These calculated values have been blurred a little, so none is exact.

If approximate r²SCAN+rVV10 with HSE06 band edges is used for SnSb2Te4 on PtTe2, the resulting CBM of SnSb2Te4 relative to PtTe2 is -0.5 eV.
For Bi in place of Ge or Si at the interface of Ge on Si(001) (1.69×10¹⁴ per cm²), we find the approximate r2SCAN meta-GGA solute energy difference (germanium interior minus silicon interior) to be -0.01 eV.
[approximate r2SCAN meta-GGA] The vacancy formation energy E_f for Ge migration by the vacancy mechanism in Pt (Fm-3m, fcc, on Pt's site, paired with a vacancy of Pt) is about 0.2 eV.
[approximate HSE06 hybrid DFT] The VBM of AlN relative to GaN for the junction between the AlN layer and the underlying (0001)-oriented GaN is about -0.6 eV.
With the approximate r²SCAN+rVV10 functional, the interface separation energy for a silicon carbide (111)B (F-43m)/potassium bismuthide (0001) (P63/mmc) junction works out to 1.61 J m-2.
Density functional theory with approximate HSE06 hybrid DFT puts the pairing energy (positive = bound) for neutral pair from neutral constituents for La on Zr's site next to Ti on Hf's site in HfZrO4 (Pc, an ordered alloy) at about 0.61 eV.
Within approximate r2SCAN meta-GGA, the vacancy formation energy E_f for vacancy-mediated Mg diffusion on the Ti sublattice in hcp Ti comes to about 2.5 eV.
At the approximate HSE06 hybrid DFT level, the solute segregation energy ΔE_seg referenced to a bulk-like site in Si for Sb in place of Si at the interface of GaP on Si(001) (1.69×10¹⁴ per cm²) is about 0.01 eV.
The value we adopt for the approximate r2SCAN meta-GGA (0 0 1) in-plane migration barrier of P_{i} diffusion in hexagonal BN (q=-1) is about 0.6 eV.
With the approximate r2SCAN meta-GGA functional, the transition level ε(5+/3+) measured from the VBM for a nearest-neighbor V_{O}–N_{O} pair in HfZrO4 (Pc, no. 7, an ordered alloy) (remark: N_O–v_O(+5) may not be converged; a level of N_O–v_O may be missing) works out to 0.2 eV.
For a system consisting of a nearest-neighbor V_{O}–Al_{Zr} pair in m-ZrO2 (remark: the host may rearrange around Al_Zr(+1)), the approximate HSE06 hybrid DFT pairing energy (positive = bound) for Fermi level at the host's own trapped hole's level is about 0.5 eV.
The approximate HSE06 hybrid DFT functional places the E_seg (relative to bulk InAs) for an interstitial hydrogen atom at the interface of InAs grown on (001)-oriented GaSb (1.33×10¹⁴ per cm²) at -0.07 eV.
Note on a zinc germanium phosphide (100) (I-42d)/InGa3N4(010) (Cm) [wurtzite (11-20)] junction: interface separation energy with approximate r²SCAN+rVV10 is about 1.25 J m-2.
Next is yttrium fluoride (111) (Pnma) on ThNiSn(110) (F-43m), where approximate r²SCAN+rVV10 with HSE06 band edges puts the VBM of YF3 relative to ThNiSn at -7.40 eV.
In the approximate HSE06 + spin-orbit coupling description of the P-on-Ge defect in atomic layer 4 (site 4, next to 1 Ge and 3 Si atoms) of the Si0.5Ge0.5/amorphous Ti0.33(Si,Ge)0.67 junction, sample 2, the segregation energy E_seg from the bulk is about -0.76 eV.
The migration barrier for 3D diffusion that approximate r2SCAN meta-GGA assigns to As_{i} diffusion in orthorhombic YF3 (q=-1) is 0.79 eV.
The approximate HSE06 hybrid DFT value of the transition level ε(+/-) measured down from the CBM for a nearest-neighbor V_{O}–N_{O} pair in wurtzite ZnO (P63mc, no. 186) is about -0.19 eV.
